non-crystalline Ti0.62Ge0.21Sc0.17Ox by ML-r2SCAN+rVV10 (remark: a learned potential made the glass) => mean coordination of the cations 5.43
amorphous Sr73Ba27 oxide by ML-r2SCAN+rVV10 (remark: a learned potential made the glass) => mean coordination of the cations 5.29
amorphous (Ga2O3)0.467(In2O3)0.2(SiO2)0.333 by ML-r2SCAN+rVV10 (remark: a learned potential made the glass) => mean coordination of the cations 4.69
amorphous Si75B17Mo8 oxynitride with 23% N by ML-r2SCAN+rVV10 (remark: a learned potential made the glass) => mean coordination of the cations 3.91
amorphous (Bi2O3)0.473(Nb2O5)0.3(TiO2)0.182(Al2O3)0.045 by ML-r2SCAN+rVV10 (remark: a learned potential made the glass) => mean coordination of the cations 5.57
amorphous Te76Nb13Co11 oxide by ML-r2SCAN+rVV10 (remark: a learned potential made the glass) => mean coordination of the cations 4.34
amorphous (In2O3)0.942(MgO)0.058 by ML-r2SCAN+rVV10 (remark: a learned potential made the glass) => mean coordination of the cations 5.58
amorphous Si74Y17Al9 oxynitride with 35% N by ML-r2SCAN+rVV10 (remark: a learned potential made the glass) => mean coordination of the cations 4.41
amorphous Zr0.46Hf0.4Y0.14O0.925N0.67 by ML-r2SCAN+rVV10 (remark: a learned potential made the glass) => mean coordination of the cations 5.96
amorphous Al60Zr22Hf18 oxide by ML-r2SCAN+rVV10 (remark: a learned potential made the glass) => mean coordination of the cations 5.37
amorphous (Nb2O5)0.449(SiO2)0.29(TiO2)0.261 by ML-r2SCAN+rVV10 (remark: a learned potential made the glass) => mean coordination of the cations 5.16
amorphous B46Si35Al19 oxynitride with 6% N by ML-r2SCAN+rVV10 (remark: a learned potential made the glass) => mean coordination of the cations 3.54
amorphous Si67Zn33 oxide by ML-r2SCAN+rVV10 (remark: a learned potential made the glass) => mean coordination of the cations 3.97
amorphous Nb53Zr47 oxide by ML-r2SCAN+rVV10 (remark: a learned potential made the glass) => mean coordination of the cations 6.11
amorphous (Al2O3)0.46(SiO2)0.321(HfO2)0.219 by ML-r2SCAN+rVV10 (remark: a learned potential made the glass) => mean coordination of the cations 4.71
amorphous Nb46Se35W19 oxide by ML-r2SCAN+rVV10 (remark: a learned potential made the glass) => mean coordination of the cations 4.95